At the ML-r2SCAN level, Ho2GeO5 [P-31c] (at 300 K) shows a Wigner coherence term as a percentage of total κ_L of 12.0.

According to ML-r2SCAN, AgAcW2O8 [P2/c, No. 13] (temp. 300 K) has a Wigner coherence term as a percentage of total κ_L of 24.1.

At the ML-r²SCAN+rVV10 level, SiGe3Se6O2 [Amm2] (at 300 K) shows a Wigner coherence term as a percentage of total κ_L of 9.8.

At the ML-r2SCAN level, spinel Hf3N4 (temp. 300 K) shows a Wigner coherence term as a percentage of total κ_L of 4.8.

According to ML-r²SCAN+U, Co2ScNbO6 [P61] (at 300 K) has a Wigner coherence term as a percentage of total κ_L of 12.7.

According to ML-r2SCAN, Bi4Sn3O12 [Pc, No. 7] (temp. 300 K) has a Wigner coherence term as a percentage of total κ_L of 36.4.

At the ML-r²SCAN+U level, LaZrAlO5 [Pbam] (at 300 K) shows a Wigner coherence term as a percentage of total κ_L of 11.6.

According to ML-r²SCAN+rVV10, Hf2Mn2Mo3W3Se10O10 [P-1, No. 2] (temp. 300 K) has a Wigner coherence term as a percentage of total κ_L of 3.7.